formula; functional; remark; n-type Schottky barrier height [eV]
Lu₅Si₃/GaN(101̄0) contact; ML-r²SCAN with HSE06 band edges; this method failed a lab check; 0.7
Zr₃In/AlGaN₂(101̄0) contact; ML-r²SCAN with HSE06 band edges; this method failed a lab check; 1.5
CuS2 on GaAs(001); ML-r²SCAN with HSE06 band edges; this method failed a lab check; 0.7
TiSi/O-terminated diamond(110) contact; ML-r²SCAN with HSE06 band edges; this method failed a lab check; 3.2
Ti2Cu3 on CdS(0001); ML-r²SCAN with HSE06 band edges; this method failed a lab check; -0.2
Sc3RuC4 on GaAs(110); ML-r²SCAN with HSE06 band edges; this method failed a lab check; 0.4
TaPd₃/Si(111) contact, with Sn segregation; ML-r²SCAN with HSE06 band edges; this method failed a lab check; 0.6
TiPt₃/GaAs(110) contact; ML-r²SCAN with HSE06 band edges; this method failed a lab check; 0.6